Learned estimates of DFT results for real and hypothetical materials (not simulated directly).

[ML-r²SCAN shifted to the HSE06 gap] monoclinic CaNb2O11As2 in C2/c: static electronic birefringence = 0.07
[ML-r²SCAN shifted to the HSE06 gap] orthorhombic TlCsC2O2F6 in Fmm2: static electronic birefringence = 0.05
[ML-r²SCAN shifted to the HSE06 gap] monoclinic ULi4Se4 in C2/m: static electronic birefringence = 0.12
[ML-r²SCAN shifted to the HSE06 gap] triclinic MnY6Ge2S14 in P1: static electronic birefringence = 0.027
[ML-r²SCAN shifted to the HSE06 gap] monoclinic Mg3Si6Hg3As4N8 in C2/m: static electronic birefringence = 0.19
[ML-r²SCAN+U+rVV10 shifted to the HSE06 gap] monoclinic Al2U3ZrLi3Cl20 in C2/c: static electronic birefringence = 0.08
[ML-r²SCAN+rVV10 shifted to the HSE06 gap] monoclinic VSBr in C2/m: static electronic birefringence = 0.5
[ML-r²SCAN+rVV10 shifted to the HSE06 gap] rhombohedral BiScS3 in R3m: static electronic birefringence = 0.16
[ML-r²SCAN+rVV10 shifted to the HSE06 gap] monoclinic AuSnFrBr4Cl in C2/c: static electronic birefringence = 0.7
[ML-r²SCAN shifted to the HSE06 gap] monoclinic PuTm2Ca3N6 in C2/m: static electronic birefringence = 0.25
[ML-r²SCAN shifted to the HSE06 gap] tetragonal NbMgLaRaO6 in I-4: static electronic birefringence = 0.03
[ML-r²SCAN+rVV10 shifted to the HSE06 gap] monoclinic C10H8Br2Cl2CuN2 in P2_1/c: static electronic birefringence = 0.23
[ML-r²SCAN+U shifted to the HSE06 gap] monoclinic BiCeNa2O4 in P2/m: static electronic birefringence = 0.12
[ML-r²SCAN shifted to the HSE06 gap] monoclinic TiSr13Ba3RbHO19 in Cm: static electronic birefringence = 0.009
[ML-r²SCAN shifted to the HSE06 gap] orthorhombic Mo2YbAgO8 in Pbcn: static electronic birefringence = 0.06
[ML-r²SCAN+rVV10 shifted to the HSE06 gap] triclinic AlNa3P2 in P-1: static electronic birefringence = 0.13
[ML-r²SCAN+rVV10 shifted to the HSE06 gap] triclinic C6H5BrN2O2 in P-1: static electronic birefringence = 0.6
[ML-r²SCAN+rVV10 shifted to the HSE06 gap] monoclinic Sn2CdI6 in C2/m: static electronic birefringence = 0.08
[ML-r²SCAN shifted to the HSE06 gap] triclinic Zr2Ba5N6 in P-1: static electronic birefringence = 0.06
[ML-r²SCAN+rVV10 shifted to the HSE06 gap] tetragonal Cs2SbBr5 in I4mm: static electronic birefringence = 0.16
[ML-r²SCAN+rVV10 shifted to the HSE06 gap] monoclinic C4H6N4O in P2_1/c: static electronic birefringence = 0.3
[ML-r²SCAN+U shifted to the HSE06 gap] monoclinic MoKAs2O7 in P2_1/c: static electronic birefringence = 0.09
[ML-r²SCAN+U+rVV10 shifted to the HSE06 gap] monoclinic V3SeCl7 in Cm: static electronic birefringence = 0.24
[ML-r²SCAN+rVV10 shifted to the HSE06 gap] rhombohedral NdCsTeSe in R3m: static electronic birefringence = 0.12